Estimates for ideal, clean interfaces

Crystal, Theory, Remark, Work of separation [J m⁻²]
P-3m1 MgBr2(0001) on P41212 TeO2(110), estimated r2SCAN+rVV10, -, 0.17
Cr(110) (Im3̄m) covered by CoSi(100) (P2₁3), estimated r2SCAN+rVV10, -, 4.05
Sb(0001) (R3̄m) covered by Ta₂Ni(110) (I4/mcm), estimated r2SCAN+rVV10, -, 3.12
Li(100) (Im3̄m) covered by Re(101̄0) (P6₃/mmc), estimated r2SCAN+rVV10, -, 2.68
PrCuS₂(001) (P2₁/c) covered by TiSi(001) (Pnma), estimated r2SCAN+rVV10, this method failed a lab check: work of separation, 1.56
Sb₂TeSe₂(0001) (R3m) covered by SiO₂(001) (P4₁2₁2), estimated r2SCAN+rVV10, -, 0.61
Li₂Te(110) (Fm3̄m) covered by CdS(110) (F4̄3m), estimated r2SCAN+rVV10, -, 0.44
Ti(0001) in contact with Sn-terminated Zr₂SnC(0001), estimated r2SCAN+rVV10, "this method has passed no lab check, and failed one on pairs that react", 3.66